Surrogate-model predictions

CaF2, diffusing Pd interstitials carrying total charge 0, fluorite-type
functional: ML-estimated r2SCAN
long-range migration barrier: 0.8 eV

wurtzite AlN, one Ca atom in place of a host Al atom directly beside one I atom in place of a host N atom
functional: surrogate HSE06
remark: shallow levels aren't counted
(+1/-1) level measured from the valence band maximum: 4.88 eV

bixbyite Sc2O3, carbon on the scandium site next to a La_Sc substitution
functional: ML-estimated HSE06
remark: shallow levels aren't counted
(+3/+2) level measured from the valence band maximum: 0.13 eV

rutile SnO2, Be substituting for Sn paired with Mg replacing a Sn atom
functional: ML-predicted HSE06
remark: shallow levels aren't counted
transition level above valence band (+1/0): 0.36 eV

hexagonal La2O3 (P-3m1), Y_La substitutional defect in the first coordination shell of Ta occupying one La site
functional: ML-HSE06
remark: shallow levels aren't counted
transition level above valence band (0/-2): 5 eV

quartz (SiO2) (P3221), Mg_Si substitutional defect in the first coordination shell of one N atom in an interstitial position
functional: surrogate HSE06
remark: shallow levels aren't counted
location of ε(+1/0) above the valence band edge: 2 eV

SiC (F-43m), Re_Si-V_Si pair in charge state +1, 3C
functional: ML-predicted HSE06
energy barrier for diffusion (excluding formation): 5.99 eV

rutile GeO2, P at a Ge site beside a Li_Ge substitution
functional: ML-predicted HSE06
binding energy (positive if they attract) (Li_Ge(0) + P_Ge(+1) → Li_Ge–P_Ge(+1)): 0.92 eV

β-Si3N4, S_N-Si_i pair
functional: estimated HSE06
complex binding energy, S_N(-1) + Si_i(-1) → S_N–Si_i(-2): 1.78 eV

cuprite Cu2O, Fe_Cu-Mn_i pair
functional: estimated HSE06
binding energy in the neutral charge state: 0.78 eV

LiTaO3 (R3c), +2 state of diffusing Ca interstitials, rhombohedral
functional: ML-predicted HSE06
hopping barrier for long-range diffusion: 1.73 eV

diamond cubic Si, interstitial Cr next to interstitial N
functional: surrogate HSE06
equilibrium binding energy at mid-gap: 1.6 eV

α-Al2O3, vacant Al site and a single O interstitial on neighbouring sites
functional: ML-predicted HSE06
Fermi-level-dependent binding energy at the valence band's top: 1.6 eV

GaP, Cd_i, q = +2, zinc-blende
functional: estimated HSE06
diffusion barrier: 0.69 eV

GaAs (F-43m), Pd migration by the interstitial mechanism, zinc-blende, charge +1
functional: estimated r2SCAN
hopping barrier for long-range diffusion: 0.26 eV

CuAu-type InGaAs2, Mg_Ga-C_i complex, an ordered alloy
functional: ML-estimated HSE06
binding energy (positive if they attract) (between neutral defects): 0.97 eV